crystal; symmetry; case; theory; remark; result
Sr3P2; Ia-3; at 300 K; ML-r2SCAN; -; monoisotopic lattice thermal conductivity 3.11 W/m·K
Zr0.9Sr0.1O1.9/monolayer MoS2; -; -; ML-r2SCAN with hybrid band edges; "a learned potential made the glass; this method failed a lab check"; CBM of Zr0.9Sr0.1O1.9 relative to MoS2 2.34 eV
GaAl2Te3; C2/m, monoclinic; -; ML-r2SCAN and PBEsol+U; -; ε(0) 9.7
film of Fe(110) on orthorhombic perovskite-structured NaTaO3(001); -; -; ML-r2SCAN+rVV10; this method failed a lab check; W_sep 1.63 J m⁻²
amorphous 40Sc2O3–35Al2O3–25La2O3 (mol%); -; -; ML-r2SCAN; a learned potential made the glass; estimated electronic band gap taking tail states into account 4.09 eV
vanadium(V) oxide (V2O5); P212121, orthorhombic; oxygen vacancy migration, ion charge: 3, path: the easiest; ML-HSE06 on a learned potential's paths; -; migration energy barrier 0.76 eV
Ta4Nb3Fe6; R-3m, rhombohedral; -; ML-r2SCAN; -; plasma frequency 2.26 eV
Sr2PtRhO6; C2/m, monoclinic; -; ML-r2SCAN; without LO-TO splitting; highest-frequency Γ mode without LO–TO splitting 680 1/cm
Os3Lu on amorphous HfSiO4; -; -; ML-r2SCAN; "a learned potential made the glass; this method failed a lab check"; EWF 3.97 eV
(021)-oriented Li10Pd3Zn4GaAl2As10 surface; C2, monoclinic; -; ML-r2SCAN; -; specific surface energy 0.67 J m⁻²
BaBe2Ga2N4; P42/m; -; ML-r2SCAN; -; estimated bandgap energy 2.47 eV
AlMo3O6; P63/m, hexagonal; -; ML-r2SCAN; -; clamped-ion permittivity ε_∞ computed with the r2SCAN functional 6.02
junction between In0.9375Al0.0625As0.25P0.75 and In0.25Al0.75As0.3125P0.6875, (110) orientation, at the in-plane lattice constant of GaAs; -; -; ML-HSE06 + SOC; this method failed a lab check; VBM of In0.9375Al0.0625As0.25P0.75 relative to In0.25Al0.75As0.3125P0.6875 0.57 eV
amorphous Te74La14Ti12 oxide; -; -; an ML model of a learned potential; -; ρ_mass 4.86 g cm⁻³
(001)-oriented CaSn(PO4)2 surface; C2/c, monoclinic; from the bulk band edges; ML-r2SCAN; -; ionisation energy 6.82 eV
Ca4SiO2; I4/mmm, tetragonal; -; ML-r2SCAN; -; hole effective mass m_p* 0.33 m_e
amorphous C81H19 (2.269 g/cm3); -; -; ML-r2SCAN+rVV10; a learned potential made the glass; Young's modulus 273 GPa
amorphous Co81Hf19; -; -; ML-r2SCAN; a learned potential made the glass; mass density ρ_m 10.70 g cm⁻³
amorphous 90.5Nb2O5–9.5BaO (mol%); -; -; ML-r2SCAN+rVV10; a learned potential made the glass; per-atom formation energy -2.87 eV atom⁻¹
RuCd16Sn8Ge7P32; P-4, tetragonal; -; ML-r2SCAN; -; compression modulus 70 GPa
BaCdV2O7; Pnma, orthorhombic; cadmium vacancy migration, ion charge: 2, path: the easiest; ML-HSE06 on a learned potential's paths; -; migration energy barrier 1.22 eV
TmPdGa2; I4/mmm; -; ML-r2SCAN; -; ΔH_f -0.79 eV atom⁻¹
molybdenum(VI) oxide (MoO3); P21/c, monoclinic; (001) surface plane, from the bulk band edges; ML-HSE06; -; ionisation energy 8.97 eV
Ir(001) on YVO4(100) (zircon structure); -; -; ML-r2SCAN+rVV10 with HSE06 band edges; -; n-type Schottky barrier height 0.77 eV